Surrogate-model predictions

ML-estimated r2SCAN+rVV10 predicts that BaMoO3(111) [Pm-3m]/Co(0001) [P63/mmc] has an ideal work of separation (W_sep) of 3.1 J/m².